Values estimated by a neural network for possibly hypothetical materials (not first-principles results):

ML-r2SCAN+rVV10 run on C4H12O3As2 (C2/c) finished: estimated band gap = 5.09 eV
ML-BEEF-vdW, on RPBE's structures run on Ti3Nb4V4Cu3Mo4 (Pnnm), (101) surface finished: adsorption energy of H by BEEF-vdW = -0.84 eV